# Output of a DFT surrogate for known or invented materials

* Hg2GeO4 (space group #70), nitrogen-on-oxygen substitution: ML-HSE06 (remark: further charges may be stable) transition level above valence band (0/-1) 1.71 eV
* SiO2–Nb3Sb interface: ML-r2SCAN (remark: a learned potential made the glass; this method failed a lab check) effective work function 4.24 eV
* VPd2 on AlGaN2(000-1): ML-r2SCAN with HSE06 band edges (remark: this method failed a lab check) electron barrier 2.22 eV
* magnesium palladium fluoride (MgPdF4) (space group #65): ML-r2SCAN hole mass 3.8 m_e
* C5H13N3O3 (space group #2): ML-HSEsol estimated band gap 5.88 eV
* In0.4375Al0.375Ga0.1875As/Zn0.125Cd0.875S0.625Se0.375 heterojunction on a (001) InP substrate: ML-HSE06 with spin–orbit coupling (remark: this method failed a lab check) hole barrier from the first layer into the second 0.95 eV
* Sb in Ni at 550 K: ML-r2SCAN free energy of segregation to grain boundaries -0.74 eV
* Ir (001)/4H-type SiC (10−10) stack: ML-r2SCAN+rVV10 (remark: this method failed a lab check) work of separation 4.33 J/m²